Surrogate-model predictions

Within surrogate r2SCAN+rVV10, tetragonal K2PtCl4(100) grown on rhombohedral TlErS2(0001) is found to have a work of separation of 0.4 J/m².
cubic Fe(110) grown on orthorhombic SrHfO3(001) was studied in surrogate r2SCAN+rVV10 (remark: this method failed a lab check: work of separation), where its work of separation equals 1.6 J/m².